Estimated by a model fitted to DFT

ML-estimated r2SCAN+rVV10 predicts that I4/mmm SrGa4(112) on Pm-3m LaPd3(110) has a work of separation of 2.64 J/m². ML-estimated r2SCAN+rVV10 gives Fd-3m Bi2Ru2O7(111) with a P6_3/mmc Cd(0001) overlayer a work of separation of 1.03 J/m². ML-estimated r2SCAN+rVV10 predicts that Pm-3m Pd3Sn(100) with a C2/m CuAl(001) overlayer has a work of separation of 4.66 J/m². ML-estimated r2SCAN+rVV10 predicts that R-3m Cs2O(10-14) on F-43m GaAs(100) has a work of separation of 1.11 J/m². ML-estimated r2SCAN+rVV10 predicts that F-43m ZnSe(110) with a R-3m NaYS2(10-14) overlayer has a work of separation of 0.56 J/m². ML-estimated r2SCAN+rVV10 predicts that Cmcm Ta3N5(001) with a R-3m As(0001) overlayer (remark: this method failed a lab check: work of separation) has a work of separation of 0.7 J/m². ML-estimated r2SCAN+rVV10 gives P4_2/n Nb3Si(100) with a Pm-3m Cu3Au(100) overlayer a work of separation of 3.83 J/m². ML-estimated r2SCAN+rVV10 predicts that R-3c LaCuO3(01-12) with a Pm-3m ScRh3(100) overlayer has a work of separation of 6.02 J/m². ML-estimated r2SCAN+rVV10 gives P4/mmm FePd(101) with a Cmcm HfGe2(010) overlayer a work of separation of 3.19 J/m². ML-estimated r2SCAN+rVV10 predicts that C2/m Sb2AsS2(20-1) on Fm-3m AgBr(110) has a work of separation of 0.5 J/m². ML-estimated r2SCAN+rVV10 gives P4/mmm CuAu(110) with a Pm-3m RuAl(100) overlayer a work of separation of 3.64 J/m². ML-estimated r2SCAN+rVV10 predicts that Cc Cu2SiS3(010) with a Pm-3m FeNi3(110) overlayer (remark: this method failed a lab check: work of separation) has a work of separation of 2.75 J/m². ML-estimated r2SCAN+rVV10 predicts that Fm-3m NaI(100) on Cmce P(010) has a work of separation of 0.27 J/m². ML-estimated r2SCAN+rVV10 predicts that Pm-3n Nb3Ge(100) on Pnma SrRuO3(010) has a work of separation of 4.62 J/m². ML-estimated r2SCAN+rVV10 gives P6/mmm TaB2(10-12) on P4/nmm HfSiS(001) a work of separation of 1.41 J/m². ML-estimated r2SCAN+rVV10 gives P4/nmm Ba2OTe(001) with an I-43d Y2C3(100) overlayer (remark: this method failed a lab check: work of separation) a work of separation of 0.57 J/m². ML-estimated r2SCAN+rVV10 gives a film of Al(001) on ZrO2(111) (baddeleyite type) (remark: this method failed a lab check: a work of adhesion's change between two substrates) a work of separation of 1.07 J/m². ML-estimated r2SCAN+rVV10 predicts that P4_2/mnm MoO2(100) with a C2/m CoGe(110) overlayer has a work of separation of 1.59 J/m². ML-estimated r2SCAN+rVV10 gives P-3m1 HfSe2(0001) with a F-43m ZnS(111)B overlayer a work of separation of 0.33 J/m². ML-estimated r2SCAN+rVV10 gives P6_3/mcm Hf5Al3N(10-10) with an I4_1/amd Sn(100) overlayer a work of separation of 2.22 J/m². ML-estimated r2SCAN+rVV10 gives P312 SrGeTeO6(11-20) with a P-3m1 La2O3(0001) overlayer a work of separation of 1.68 J/m². ML-estimated r2SCAN+rVV10 gives Fm-3m CsF(100) with a R-3m HgIn(11-20) overlayer (remark: this method failed a lab check: work of separation) a work of separation of 0.36 J/m². ML-estimated r2SCAN+rVV10 gives P6_3/mmc BaAgSb(10-10) with a Fm-3m Al(111) overlayer (remark: this method failed a lab check: work of separation) a work of separation of 1 J/m². ML-estimated r2SCAN+rVV10 predicts that Im-3m Cr(110) on Fm-3m Al(111) has a work of separation of 3.8 J/m².